# Neural-network predictions for known or invented materials

[ML-DFT-r2SCAN] ZnCoIrRh (P63mc, #186): Fermi-surface rms average of vF = 4.4 ×10⁵ m/s
[ML-DFT-r2SCAN] Al6Co5Pd3 (I4/mmm, #139): lowest of the three principal unscreened plasma energies = 3.8 eV
[ML-DFT-r2SCAN] TlGaSe3 (Cc, #9): 33 component of the elastic stiffness tensor in Voigt notation = 45 GPa
[ML-DFT-r2SCAN] RhCo5Ga6 (Cmmm): bandgap calculated with spin–orbit coupling (SOC) = 0.0 eV